Machine-learning estimates for known or invented materials.

## MgGa₁₀O₁₆ in No. 160
ML-r2SCAN meta-GGA results
bulk over shear modulus: 2.39